{"formula": "SrSnO3/BaxSr1−xTiO3 (x = 0.5) (substrate: NdScO3(001))", "xc": "an ML model of a dielectric-dependent hybrid with spin–orbit coupling", "remark": "this method failed a lab check", "conduction-band offset (Ba0.5Sr0.5TiO3 minus SrSnO3) [eV]": -0.19}
{"formula": "LaScO3/SrSnO3 on SrTiO3(001)", "xc": "an ML model of a dielectric-dependent hybrid with spin–orbit coupling", "remark": "this method failed a lab check", "conduction-band offset (SrSnO3 minus LaScO3) [eV]": -2.39}
{"formula": "YxBi1−xLuO3 (x = 0.5)/SrxCa1−xZrO3 (x = 0.5) (substrate: SrTiO3(001))", "xc": "an ML model of a dielectric-dependent hybrid with spin–orbit coupling", "remark": "this method failed a lab check", "conduction-band offset (Sr0.5Ca0.5ZrO3 minus Y0.5Bi0.5LuO3) [eV]": 0.24}
{"formula": "Ba0.5Pb0.5Ti0.75Ge0.25O3/AgSbO3 (substrate: AgNbO3(001))", "xc": "an ML model of a dielectric-dependent hybrid with spin–orbit coupling", "remark": "this method failed a lab check", "conduction-band offset (AgSbO3 minus Ba0.5Pb0.5Ti0.75Ge0.25O3) [eV]": -1.97}
{"formula": "KNbO3/CaTiO3 on SrHfO3(001)", "xc": "an ML model of a dielectric-dependent hybrid with spin–orbit coupling", "remark": "this method failed a lab check", "conduction-band offset (CaTiO3 minus KNbO3) [eV]": 0.65}
{"formula": "PbSnO3/KTaxNb1−xO3 (x = 0.25) (substrate: SrTiO3(001))", "xc": "an ML model of a dielectric-dependent hybrid with spin–orbit coupling", "remark": "this method failed a lab check", "conduction-band offset (KTa0.25Nb0.75O3 minus PbSnO3) [eV]": -0.71}
{"formula": "KTaxSb1−xO3 (x = 0.5)/LaxBi1−xScO3 (x = 0.5) (substrate: BaSnO3(001))", "xc": "an ML model of a dielectric-dependent hybrid with spin–orbit coupling", "remark": "this method failed a lab check", "conduction-band offset (La0.5Bi0.5ScO3 minus KTa0.5Sb0.5O3) [eV]": 0.43}
{"formula": "β-Al0.5In0.25Ga1.25O3/β-(AlxGa1−x)2O3 (x = 0.75) (substrate: β-Al0.5In0.5GaO3(001))", "xc": "an ML model of a dielectric-dependent hybrid with spin–orbit coupling", "remark": "this method failed a lab check", "conduction-band offset (β-Al1.5Ga0.5O3 minus β-Al0.5In0.25Ga1.25O3) [eV]": 0.95}